MgScCuSe2S (Cmcm); ML-r2SCAN; distance to the next conduction band 0.11 eV
Cs2PtSe2 (Immm); ML-r2SCAN+rVV10; distance to the next conduction band 1.79 eV
C4H8N2S3 (P21); ML-r2SCAN+rVV10; distance to the next conduction band 0.02 eV
Ca3PbSe3S (Pm-3m); ML-r2SCAN+rVV10; distance to the next conduction band 0.00 eV